Estimated by a model fitted to DFT

## Fddd TiGe2(010) on Pm-3m FeNi3(110)
ML-estimated r2SCAN+rVV10 results
work of separation: 3.62 J/m²

## tetragonal AgLaOS(001) covered by tetragonal Zr3Te(100)
ML-estimated r2SCAN+rVV10 results
remark: this method failed a lab check: work of separation
work of separation: 2.86 J/m²

## trigonal Ag2F(01-11) covered by cubic TiRu(100)
ML-estimated r2SCAN+rVV10 results
work of separation: 3.43 J/m²

## tetragonal Nb5Ge3(110) covered by hexagonal TaSi2(10-11)
ML-estimated r2SCAN+rVV10 results
work of separation: 3.77 J/m²

## Rh(001) on Mo-ended Mo3Si(001) (A15 structure)
ML-estimated r2SCAN+rVV10 results
remark: this method has passed no lab check, and failed one on pairs that react
work of separation: 5.42 J/m²

## cubic MgPd(111) covered by cubic LaSn3(111)
ML-estimated r2SCAN+rVV10 results
work of separation: 2.29 J/m²

## RuAl(110) deposited on AlF3(10−10) (rhombohedral trifluoride structure)
ML-estimated r2SCAN+rVV10 results
remark: this method failed a lab check: a work of adhesion's change between two substrates
work of separation: 0.98 J/m²

## I4/m Nb5Se4(100) on R3m Sb2TeSe2(0001)
ML-estimated r2SCAN+rVV10 results
remark: this method failed a lab check: work of separation
work of separation: 0.2 J/m²